Compound  Method  Remark  Result
interface of InAs$_{1-x}$P$_x$ (x = 0.25) with CdSe, coherently strained to (001)-oriented GaSb  ML-HSE06 with spin–orbit coupling  this method failed a lab check  conduction band lineup (CdSe measured from InAs$_{0.75}$P$_{0.25}$) 0.20 eV
interface of Al$_{0.8125}$Ga$_{0.1875}$As$_{0.8125}$P$_{0.1875}$ with GaAs$_{1-x}$P$_x$ (x = 0.1875), coherently strained to (001)-oriented Ge  ML-HSE06 with spin–orbit coupling  this method failed a lab check  conduction band lineup (GaAs$_{0.8125}$P$_{0.1875}$ measured from Al$_{0.8125}$Ga$_{0.1875}$As$_{0.8125}$P$_{0.1875}$) 0.02 eV
In0.3125Ga0.6875As0.75Sb0.25/In0.25Al0.75As on AlAs0.75P0.25(001)  ML-HSE06 with spin–orbit coupling  this method failed a lab check  conduction band lineup (In$_{0.25}$Al$_{0.75}$As measured from In$_{0.3125}$Ga$_{0.6875}$As$_{0.75}$Sb$_{0.25}$) 0.28 eV
interface of Si$_{1-x}$Ge$_x$ (x = 0.375) with Si$_{0.5}$Ge$_{0.46875}$Sn$_{0.03125}$, coherently strained to (110)-oriented In$_{0.35}$Ga$_{0.65}$As  ML-HSE06 with spin–orbit coupling  this method failed a lab check  conduction band lineup (Si$_{0.5}$Ge$_{0.46875}$Sn$_{0.03125}$ measured from Si$_{0.625}$Ge$_{0.375}$) 0.09 eV
Zn0.375Cd0.625Se/In0.8125Ga0.1875P on InP(001)  ML-HSE06 with spin–orbit coupling  this method failed a lab check  conduction band lineup (In$_{0.8125}$Ga$_{0.1875}$P measured from Zn$_{0.375}$Cd$_{0.625}$Se) 0.16 eV
interface of GaAs$_{1-x}$Sb$_x$ (x = 0.5625) with Al$_{0.8125}$Ga$_{0.1875}$As$_{0.4375}$P$_{0.5625}$, coherently strained to (001)-oriented GaAs  ML-HSE06 with spin–orbit coupling  this method failed a lab check  conduction band lineup (Al$_{0.8125}$Ga$_{0.1875}$As$_{0.4375}$P$_{0.5625}$ measured from GaAs$_{0.4375}$Sb$_{0.5625}$) -0.27 eV
interface of In$_x$Ga$_{1-x}$As (x = 0.625) with AlAs, coherently strained to (110)-oriented InP  ML-HSE06 with spin–orbit coupling  this method failed a lab check  conduction band lineup (AlAs measured from In$_{0.625}$Ga$_{0.375}$As) 0.77 eV
interface of ZnSe with Zn$_{0.3125}$Cd$_{0.25}$Mg$_{0.4375}$S, coherently strained to (001)-oriented AlAs$_{0.9375}$Sb$_{0.0625}$  ML-HSE06 with spin–orbit coupling  this method failed a lab check  conduction band lineup (Zn$_{0.3125}$Cd$_{0.25}$Mg$_{0.4375}$S measured from ZnSe) 0.04 eV